| Formula | Functional | Remark | Work of separation (WoS) [J/m²] |
|---|---|---|---|
| film of thallium(0001) on C40-type tantalum disilicide (101̄1) | ML-r2SCAN+rVV10 | this method failed a lab check | 1.39 |
| film of ruthenium aluminide (110) on B-type pentoxide-type tantalum pentoxide (110) | ML-r2SCAN+rVV10 | this method failed a lab check | 1.33 |
| film of titanium aluminide (101) on anti-rutile-type dititanium nitride (111) | ML-r2SCAN+rVV10 | this method failed a lab check | 3.10 |
| film of tantalum(110) on CrB-type niobium monoboride (111) | ML-r2SCAN+rVV10 | this method failed a lab check | 4.97 |
| film of lithium(110) on calcite-type magnesium carbonate (101̄4) | ML-r2SCAN+rVV10 | this method failed a lab check | 0.64 |
| film of lanthanum(111) on tantalum nitride (110) (rock salt type) | ML-r2SCAN+rVV10 | this method failed a lab check | 3.36 |
| Sb(0001) on NbSi2(11−21) (C40 structure) | ML-r2SCAN+rVV10 | this method failed a lab check | 1.10 |
| film of sodium(110) on Hf-terminated orthorhombic perovskite-type strontium hafnate (010) | ML-r2SCAN+rVV10 | this method failed a lab check | 0.81 |
| film of ruthenium(0001) on Ta-terminated ε-Fe2N-type ditantalum nitride (101̄1) | ML-r2SCAN+rVV10 | this method failed a lab check | 5.32 |
| film of silver(111) on B-terminated CuAl2-type dimolybdenum boride (001) | ML-r2SCAN+rVV10 | this method failed a lab check | 2.44 |
| film of CuAu(101) on Zr-terminated orthorhombic perovskite-type strontium zirconate (101) | ML-r2SCAN+rVV10 | this method failed a lab check | 1.15 |
| Rh(111) on N-ended Ta2N(−12−11) (ε-Fe2N structure) | ML-r2SCAN+rVV10 | this method failed a lab check | 4.28 |
| film of Cu₃Au(111) on B-type pentoxide-type niobium pentoxide (111) | ML-r2SCAN+rVV10 | this method failed a lab check | 0.80 |
| film of ruthenium(0001) on CuAl2-type ditantalum boride (101) | ML-r2SCAN+rVV10 | this method failed a lab check | 5.28 |
| film of titanium nitride (001) on B-type pentoxide-type niobium pentoxide (110) | ML-r2SCAN+rVV10 | this method failed a lab check | 1.36 |
| film of CuPd(110) on tantalum nitride (110) (rock salt type) | ML-r2SCAN+rVV10 | this method failed a lab check | 3.79 |